Estimates, from a fitted model

For each compound: ML-estimated maximum zone-centre phonon frequency [cm⁻¹]; ML-estimated Debye temperature [K]
Ho2TeO5 is 750 331
ErCoSn2MoO9 is 830 418
Mg3Al3N5 is 820 795
AlGa2 is 280 297
Sr9NaCaGa3P10 is 340 303
Ni2GaSbO6 is 730 548
GdAsO3 is 740 349
Cs6Rb3Sr2Y3F22 is 460 232
Ho0.5Ca0.5VN3 is 1000 489
Sr7Mo4C2S2N14 is 1700 329
Y2Si3N6 is 1100 674
Sr6Dy4Zn3O15 is 650 389
SrTe3 is 150 179
Ba2ZnTeO6 is 720 382
ZnSiRhN3 is 900 533
K2CdCl4 (Pnma) is 260 195
Ce1.88Cr0.12O3 (R-3c) is 520 369
KCdAs is 180 217
HS2O7 (P-1) is 2500 271
KFe(SeO4)2 is 950 312
Mn2ZnSb2 is 210 230
PbO0.4Se0.6 is 200 162
La3Nd4Tm3O15 is 610 386
SrP4O10 is 1300 411
TlAgF3 (I4/mcm) is 410 156
Rb2Bi2Ti3O10 is 830 347
Cs2PtN2 (P-3m1) is 1100 144
Hg0.92Co0.08O is 610 156
RbGeNO is 950 343
Gd2Ga4O9 is 760 510
Zr2As is 280 317
Li2CoF4 is 610 499